Machine-learning estimates, not calculations

When a TaC(100)/Ta$_{2}$Se$_{3}$(10$\bar{1}$) junction is calculated with surrogate r2SCAN+rVV10, the W$_{sep}$ is 0.87 J/m².
When a ScNi$_{2}$(110)/PtGe$_{2}$(110) junction is calculated with surrogate r2SCAN+rVV10, the W$_{sep}$ is 3.25 J/m².
When F-43m GaSb(111)B on P63/mmc Na3P(0001) is calculated with surrogate r2SCAN+rVV10, the W$_{sep}$ is 1.07 J/m².
We ran surrogate r2SCAN+rVV10 on a Ta$_{2}$B(211)/Ir(111) junction and found that its W$_{sep}$ is 5.95 J/m².
We ran surrogate r2SCAN+rVV10 on a fcc Co(100)/Co$_{2}$B(211) junction and found that its W$_{sep}$ is 4.48 J/m².
When a ScNi$_{2}$(100)/ThS$_{2}$(011) junction is calculated with surrogate r2SCAN+rVV10 (remark: this method failed a lab check: work of separation), the W$_{sep}$ is 2.01 J/m².
We ran surrogate r2SCAN+rVV10 on a ScSe(100)/bcc W(100) junction and found that its W$_{sep}$ is 2.55 J/m².
When Pm-3m MgAu(100) on I4/m Ta4N5(001) is calculated with surrogate r2SCAN+rVV10, the W$_{sep}$ is 1.75 J/m².
We ran surrogate r2SCAN+rVV10 on a Cu$_{3}$TaS$_{4}$(110)/Y$_{2}$O$_{3}$(110) junction and found that its W$_{sep}$ is 1.04 J/m².
When a CoGe$_{2}$(201)/Mg(0001) junction is calculated with surrogate r2SCAN+rVV10, the W$_{sep}$ is 1.86 J/m².
When a Pd$_{4}$Se(100)/Al$_{6}$Ge$_{5}$(10$\bar{1}$1) junction is calculated with surrogate r2SCAN+rVV10 (remark: this method failed a lab check: work of separation), the W$_{sep}$ is 3.78 J/m².
When I4/mcm Ni2B(101) on F-43m BAs(110) is calculated with surrogate r2SCAN+rVV10 (remark: this method failed a lab check: work of separation), the W$_{sep}$ is 2.47 J/m².
We ran surrogate r2SCAN+rVV10 on Ni(001) deposited on NiSi$_{2}$(111) (remark: this method has passed no lab check, and failed one on pairs that react) and found that its W$_{sep}$ is 4.11 J/m².
When Pnma LaLuO3(100) on Fddd Ag2SeO4(011) is calculated with surrogate r2SCAN+rVV10, the W$_{sep}$ is 1.39 J/m².
When P-3m1 Co2AlSi2(0001) on P63/mmc Er(10-10) is calculated with surrogate r2SCAN+rVV10, the W$_{sep}$ is 3.61 J/m².
When Fm-3m VN(100) on Pm-3m NbIr3(100) is calculated with surrogate r2SCAN+rVV10, the W$_{sep}$ is 3.22 J/m².
We ran surrogate r2SCAN+rVV10 on K(110) deposited on LiGaO$_{2}$(010) (remark: this method failed a lab check: a work of adhesion's change between two substrates) and found that its W$_{sep}$ is 0.72 J/m².
We ran surrogate r2SCAN+rVV10 on Pm-3m KMnF3(111) on Pn-3m Cu2O(111) and found that its W$_{sep}$ is 1.13 J/m².
When Cu(001) deposited on Si$_{2}$N$_{2}$O(110) is calculated with surrogate r2SCAN+rVV10 (remark: this method failed its lab check), the W$_{sep}$ is 1.71 J/m².
We ran surrogate r2SCAN+rVV10 on a Ta$_{3}$S$_{2}$(010)/Ga$_{2}$AsP(112) [zincblende (110)] junction (remark: this method failed a lab check: work of separation) and found that its W$_{sep}$ is 0.29 J/m².
We ran surrogate r2SCAN+rVV10 on Pnma Nb2C(100) on Pm-3m VTc(110) and found that its W$_{sep}$ is 3.85 J/m².
We ran surrogate r2SCAN+rVV10 on Pnma YAlO3(110) on Fm-3m K2Te(111) and found that its W$_{sep}$ is 0.72 J/m².
We ran surrogate r2SCAN+rVV10 on a Pt$_{2}$Si(101)/V$_{3}$Sn(111) junction and found that its W$_{sep}$ is 4.13 J/m².
When I4/mcm Mo5Si3(101) on Cmmm Ta5B6(010) is calculated with surrogate r2SCAN+rVV10, the W$_{sep}$ is 5.48 J/m².